According to ML-r2SCAN+rVV10, a CaIn$_{2}$P$_{2}$(0001)/Sr$_{2}$SnS$_{4}$(100) stack, lattice match 2 (remark: this method failed a lab check) has a work of separation of 0.94 J/m².

According to ML-r2SCAN+rVV10, a SrMg(110)/NdN(100) stack, lattice match 2 (remark: this method failed a lab check) has a work of separation of 1.07 J/m².

According to ML-r2SCAN+rVV10, a CsICl$_{2}$(01$\bar{1}$2)/Sb$_{2}$Te(0001) stack (remark: this method failed a lab check) has a work of separation of 0.24 J/m².

According to ML-r2SCAN+rVV10, a WN(0001)/AlN(10$\bar{1}$0) stack (remark: this method failed a lab check) has a work of separation of 3.67 J/m².

At the ML-r2SCAN+rVV10 level, a Rb$_{2}$PtS$_{2}$(001)/CuSbS$_{2}$(001) stack (remark: this method failed a lab check) shows a work of separation of 0.44 J/m².

At the ML-r2SCAN+rVV10 level, Pm-3m KZnF3(110) on F-43m HoNiSb(110) (remark: this method failed a lab check) shows a work of separation of 1.45 J/m².

According to ML-r2SCAN+rVV10, a hexagonal NbN(10$\bar{1}$1)/CoGe(100) stack (remark: this method failed a lab check) has a work of separation of 3.83 J/m².

According to ML-r2SCAN+rVV10, a TiGe$_{2}$(111)/Sb$_{2}$AsS$_{2}$(20$\bar{1}$) stack (remark: this method failed a lab check) has a work of separation of 0.48 J/m².